Crystal	Symmetry	Functional	Bulk modulus [GPa]
gallium titanium osmium oxide (Ga8Ti7OsO28)	P1	ML-DFT-r2SCAN	121